Estimated by a model fitted to DFT

According to ML-estimated r2SCAN+rVV10, RbTmO₂(0001) (R-3m)/TbPO₄(100) (I4₁/amd) has a separation work of 0.47 J/m2.